Surrogate-model predictions

| Formula | Theory | Ideal work of separation (W_sep) [J m⁻²] |
|---|---|---|
| P42/mnm TiO2(110) on Fm-3m Li2Te(110) | ML-estimated r2SCAN+rVV10 | 0.9 |